{"compound": "BaCr2As2", "space_group": "I4/mmm", "system": "neutral Ba vacancy, Ba-rich", "method": "ML-r2SCAN meta-GGA", "E_form [eV]": 3.81}
{"compound": "BiZrTaO₆", "space_group": "Pna2₁", "system": "V_O[0] center, O-rich", "method": "ML-r2SCAN meta-GGA", "E_form [eV]": 4.90}